Predictions of a model fitted to DFT for materials that may not exist.

[ML-r2SCAN meta-GGA] Sr5Ag2B14Rh3 (space group Amm2, No. 38): optical reflectivity R at 550 nm = 43 %